Machine-learning estimates, not calculations

ML-HSE06 gives the C_i-Cu_i complex in α-Al2O3 (remark: shallow levels aren't counted) a (0/+) charge transition level above the VBM of 4.65 eV.

estimated HSE06 predicts that the Mg_Si-F_i complex in 4H-SiC (space group #186) (remark: shallow levels aren't counted) has a (0/+) charge transition level above the VBM of 0.52 eV.

ML-estimated HSE06 predicts that the Cd_Si-Re_Si complex in α-quartz SiO2 (remark: shallow levels aren't counted) has a (+/2+) charge transition level above the VBM of 1.09 eV.

estimated HSE06 gives the Cl_O-S_O complex in zircon-type ZrSiO4 (remark: shallow levels aren't counted) a (3+/5+) charge transition level above the VBM of 0.46 eV.

ML-HSE06 gives the As_Mo-C_S complex in molybdenite (MoS2) (space group #194) (remark: shallow levels aren't counted) a (−/0) charge transition level above the VBM of 0.39 eV.

surrogate HSE06 gives Al on Ga's site next to As on Ga's site in zinc-blende GaAs (space group F-43m) (remark: shallow levels aren't counted) a (+/2+) charge transition level above the VBM of 0.46 eV.

ML-HSE06 predicts that the Zn_Ti-V_Ti complex in anatase TiO2 (remark: shallow levels aren't counted) has a (0/+) charge transition level above the VBM of 0.75 eV.

surrogate HSE06 predicts that the Fe_Al-Nb_Al complex in w-AlN (remark: shallow levels aren't counted) has a (+/2+) charge transition level above the VBM of 2.12 eV.

estimated HSE06 predicts that As on Mg's site next to P on Mg's site in MgO (space group Fm-3m) (remark: shallow levels aren't counted) has a (−/0) charge transition level above the VBM of 5.34 eV.

estimated HSE06 predicts that the W_Ga-Zn_Ga complex in beta-Ga2O3 (remark: shallow levels aren't counted) has a (+/2+) charge transition level above the VBM of 2.21 eV.

ML-estimated HSE06 predicts that a H interstitial defect complexed with a vanadium interstitial defect in baddeleyite (ZrO2) (remark: shallow levels aren't counted) has a (3+/4+) charge transition level above the VBM of 2.2 eV.